ML estimates.

When Pb(111) on a LiCl(001) (rock salt type) substrate is calculated with ML-r2SCAN+rVV10 (remark: this method failed a lab check), the interfacial work of separation is 0.24 J/m². We ran ML-r2SCAN+rVV10 on Pb(001) on Ti5Si3(10−10) (Mn5Si3 structure) (remark: this method failed a lab check) and found that its interfacial work of separation is 1.54 J/m². We ran ML-r2SCAN+rVV10 on Mo(110) on an IrSi(011) (MnP type) substrate (remark: this method failed a lab check) and found that its interfacial work of separation is 4.36 J/m². When Pt(111) on a ZrSiO₄(100) (zircon type) substrate is calculated with ML-r2SCAN+rVV10 (remark: this method failed a lab check), the interfacial work of separation is 0.93 J/m². When CuZn(110) on a Mo₂C(101) (ζ-Fe2N type) substrate is calculated with ML-r2SCAN+rVV10 (remark: this method failed a lab check), the interfacial work of separation is 3.09 J/m². When Cr(110) on BaO(001) (rock salt structure) is calculated with ML-r2SCAN+rVV10 (remark: this method failed a lab check), the interfacial work of separation is 1.10 J/m². We ran ML-r2SCAN+rVV10 on Bi(0001) on a ZnO(10−10) (wurtzite type) substrate (remark: this method failed a lab check) and found that its interfacial work of separation is 0.58 J/m². When Cu(001) on a SrF₂(111) (fluorite type) substrate is calculated with ML-r2SCAN+rVV10 (remark: this method failed a lab check), the interfacial work of separation is 0.48 J/m².